Surrogate-model predictions for materials that may not exist (not first-principles results):

We ran ML-HSE06 hybrid DFT on Li₂NaCa₂GeSi₇O₁₉(OH) (space group P-1) and found that its predicted band gap is 6.53 eV. We ran ML-r2SCAN meta-GGA on amorphous Si77Al20La3 oxide (remark: a learned potential made the glass) and found that its formation energy is -2.97 eV/atom. We ran ML-r2SCAN meta-GGA on C solute in W at 550 K and found that its free energy of segregation to grain boundaries is -2.85 eV. When Sc₂GaAlO₆ (space group P2₁/c) is calculated with ML-HSE06 hybrid DFT (remark: without LO-TO splitting), the top optical phonon is 721 cm-1. When a rhombohedral Sr₂NBr(10-14)/pyrite-type RuTe₂(100) stack is calculated with ML-r2SCAN+rVV10 (remark: this method failed a lab check), the work of separation is 0.63 J/m². We ran ML-r2SCAN meta-GGA on a-ZrO₂ with a Tc₃Ta overlayer, with 7 interfacial O atoms per nm² (remark: a learned potential made the glass) and found that its unrelaxed work of separation is 2.94 J/m². We ran ML-r2SCAN, quasi-harmonic to first order on Ca₆AgBi₂Sb₂O₁₅ (space group R-3) and found that its mean linear thermal expansion at 300 K by r2SCAN is 10.4 10⁻⁶/K. When CsPd₃Sn₃ (space group P-3m1) is calculated with ML-r2SCAN+rVV10, the energy of formation is -0.41 eV/atom. We ran ML-r2SCAN+rVV10 on the (100) surface of TiSnS₂O₂ (space group Pna2₁) and found that its ionization energy is 6.70 eV. We ran ML-r2SCAN meta-GGA on layered perovskite K₂MgF₄ and found that its electronic permittivity is 1.95. We ran ML-DD-RSH-CAM on Hᵢ in Cu₂WO₄ (space group P-1) (remark: further charges may be stable) and found that its transition level above valence band (+1/0) is 1.81 eV. We ran ML-r2SCAN+U on BaLa4As5O15 (space group C2/m) and found that its energy of formation is -2.62 eV/atom. We ran ML-r2SCAN+rVV10 on the Ca–Te exchange defect in Sr₂Ca₂TeSe₂S (space group Cc) (charge: 0) and found that its energy to exchange two nearby atoms is 7.62 eV. When AlAs₁₋ₓSbₓ (x = 0.125)/Al₀.₈₁₂₅Ga₀.₁₈₇₅As₀.₅₆₂₅P₀.₄₃₇₅, coherently strained to (110)-oriented InAs₀.₀₆₂₅P₀.₉₃₇₅ is calculated with ML-HSE06 with spin–orbit coupling (remark: this method failed a lab check), the hole barrier from the first layer into the second is 0.15 eV. We ran ML-r2SCAN+rVV10 on Mg₅Zn₅C₂I₂Br₂N₈ (space group Pmm2) and found that its hole mass is 1.42 m_e. We ran ML-r2SCAN meta-GGA on Sc5Sn3 on ZnO(10-10) and found that its interface energy is -4.11 J/m². We ran ML-r2SCAN meta-GGA on La2Ti2SnO9 (space group P21/c) and found that its energy of formation is -3.25 eV/atom. We ran ML-r2SCAN+rVV10 on Rb₃PrBi₂S₆ (space group P2₁) and found that its mean electron mass is 0.61 m_e. When TiN(001) in contact with aluminium diboride-structured ScB₂(10−11) is calculated with ML-r2SCAN+rVV10 (remark: this method failed a lab check), the work of separation is 1.85 J/m². We ran ML-r2SCAN meta-GGA on neutral V_N in ZnHfN₂ (space group Pna2₁) (N-rich) and found that its defect formation energy is 3.98 eV. When the Sn(100)/single-layer HfS₂ junction is calculated with ML-r2SCAN+rVV10 with HSE06 band edges (remark: this method failed a lab check), the electron barrier is 0.28 eV. When NiPt2C6 (space group P2/m) is calculated with ML-r2SCAN meta-GGA, the predicted band gap is 0.00 eV. We ran ML-r2SCAN meta-GGA on neutral V_N in Hf₈N₅ (space group C2/m) (N-rich) and found that its defect formation energy is 3.63 eV. We ran ML-r2SCAN+U and HSE06 on Pb2ZnMoO6 (space group Imm2) and found that its static permittivity is 45.2. When Al_Mg in schafarzikite-type MgSb₂O₄ (in the growth that favours it most) is calculated with ML-r2SCAN with HSE06 band edges (remark: further charges may be stable), the formation energy with Fermi level in mid gap is -0.08 eV. We ran an ML model of the study of adsorption in HSE06 (starting from r2SCAN's structures) on the (102) surface of InCr₄ (space group Pnma) and found that its adsorption energy of S by HSE06 is -2.61 eV. We ran ML-r2SCAN with HSE06 band edges on Sc in contact with GaN(000-1) (remark: this method failed a lab check) and found that its electron barrier is 0.28 eV. When amorphous yttrium tantalum oxide (Ta/(Y+Ta) = 0.09) is calculated with ML-r2SCAN+rVV10 (remark: a learned potential made the glass), the density is 5.50 g/cm³. We ran ML-r2SCAN+U on MgMnV₂O₆ (space group C2) (at 300 K) and found that its isotopically pure lattice thermal conductivity is 8.3 W/(m K). We ran ML-r2SCAN+rVV10 with HSE06 band edges on Nb(110) in contact with Sr-terminated orthorhombic perovskite-structured SrSnO₃(010) and found that its electron barrier is -0.23 eV. We ran ML-HSE06 with spin–orbit coupling on In₀.₁₈₇₅Al₀.₆₈₇₅Ga₀.₁₂₅N/GaP, coherently strained to (0001)-oriented Al₀.₇₅Ga₀.₂₅N (remark: this method failed a lab check) and found that its hole barrier from the first layer into the second is -0.75 eV. When LaScO₃ (space group Ibca) is calculated with ML-r2SCAN meta-GGA, the mean electron mass is 1.03 m_e.